Neural-network predictions for materials that may not exist:

Calculations on the point defect Mg_{La} in Ba₃LaAlGeO₈ in P2₁ (growth conditions most conducive to defect formation) with ML-r2SCAN with HSE06 band edges (remark: further charges may be stable) yield a defect formation energy at mid-gap of 0.57 eV.

Calculations on orthorhombic K$_2$AgSb in Cmcm with ML-r2SCAN meta-GGA yield a hole eff. mass of 2.62 m₀.

Calculations on amorphous Sr77Si20Ta3 oxide with ML-r2SCAN meta-GGA (remark: a learned potential made the glass) yield a ΔE$_f$ of -3.07 eV/atom.

With ML-r2SCAN+rVV10, we obtain for amorphous Sb15Ge11Se74 (remark: a learned potential made the glass) a mass density of 4.60 g/cm3.

Calculations on monoclinic KRbNa$_4$Al$_2$O$_6$ in P2$_1$/m with ML-r2SCAN meta-GGA yield an electron band mass of 0.44 m₀.

With ML-r2SCAN+rVV10, we obtain for the Fe (110)/1L-Bi$_2$Te$_3$ junction an unrelaxed W$_{sep}$ of 2.30 J/m².

With ML-r2SCAN+rVV10 with HSE06 band edges, we obtain for the SnO$_2$ (100) (rutile type)/Re (0001) interface a Φ$_{Bn}$ of -0.19 eV.

With ML-r2SCAN meta-GGA, we obtain for hexagonal yttrium disilicide in P6$_2$22 a direction-averaged coefficient of linear thermal expansion (CLTE) at 300 K of 13.6 ppm/°C.

Calculations on β-Al1.25Ga0.75O3/β-Al1.25In0.25Ga0.5O3 on β-Al1.5In0.5O3(001) with an ML model of a dielectric-dependent hybrid+SOC (remark: this method failed a lab check) yield a barrier height for electrons going from β-Al$_{1.25}$Ga$_{0.75}$O$_3$ to β-Al$_{1.25}$In$_{0.25}$Ga$_{0.5}$O$_3$ of -0.45 eV.

Calculations on rhombohedral MnHfWO$_6$ in R3 with ML-r2SCAN meta-GGA (remark: without LO-TO splitting) yield a highest-frequency Γ mode without LO–TO splitting of 857 1/cm.

With ML-r2SCAN meta-GGA, we obtain for rhombohedral Mn$_9$Fe$_6$Cu$_4$Pd$_2$ in R3m a predicted bandgap of 0.00 eV.

With ML-r2SCAN and r2SCAN+rVV10, we obtain for orthorhombic Rb$_4$Na$_3$InSn$_4$As$_6$ in Ibam a low-frequency dielectric constant of 13.2.

Calculations on the LiYF$_4$ (101) (scheelite type)/Cu (001) interface with ML-r2SCAN+rVV10 (remark: this method failed a lab check) yield a reversible work per unit area to separate the interface into two free surfaces of 0.46 J/m².

With ML-r2SCAN+rVV10, we obtain for hexagonal CeAuSb in P6$_3$/mmc a predicted bandgap of 0.00 eV.

Calculations on orthorhombic LuGaO$_3$ in Pnma with ML-HSE06 hybrid DFT yield a high-frequency dielectric constant of 3.99.

Calculations on the (100) surface of InSCl in I41/a with ML-r2SCAN meta-GGA yield an IP of 7.37 eV.

Calculations on Co on GaN(0001) with ML-r2SCAN meta-GGA yield a specific interfacial energy of 2.78 J/m².

With ML-RPBE, we obtain for a (131) slab of orthorhombic LaGaBiAs in C222$_1$ a H adsorption energy (RPBE) of -0.13 eV.

Calculations on a (010) slab of orthorhombic La$_6$TmO$_{12}$ in Cmc2$_1$ with ML-r2SCAN meta-GGA yield a work function of 4.91 eV.

Calculations on a (101) slab of monoclinic Ba$_2$AsSe$_5$ in Cm with ML-RPBE yield a C adsorption energy (RPBE) of 4.06 eV.

With an ML model of a dielectric-dependent hybrid+SOC, we obtain for KTa0.5Sb0.5O3/Sr0.5Pb0.5TiO3 on LSAT(001) (remark: this method failed a lab check) a barrier height for electrons going from KTa$_{0.5}$Sb$_{0.5}$O$_3$ to Sr$_{0.5}$Pb$_{0.5}$TiO$_3$ of -1.30 eV.

With ML-r2SCAN+rVV10, we obtain for the (0001) surface of BO in R-3m an IP of 6.75 eV.

Calculations on the Al (111)/1L-HfS$_2$ junction with ML-r2SCAN+rVV10 yield an unrelaxed W$_{sep}$ of 0.51 J/m².

Calculations on Mg3Lu2F18 in P21/c with ML-r2SCAN+rVV10 yield a shear modulus of elasticity of 25.5 GPa.